Surrogate-model predictions

At the ML-estimated r²SCAN+rVV10 level, triclinic In$_{4}$Sn$_{3}$O$_{12}$(001) covered by hexagonal NbN(10$\bar{1}$2) (remark: this method failed a lab check: work of separation) shows a work of separation of 3.5 J/m².
At the ML-estimated r²SCAN+rVV10 level, cubic ZrIr$_{3}$(100) covered by orthorhombic Y$_{3}$Ge$_{5}$(001) shows a work of separation of 5.4 J/m².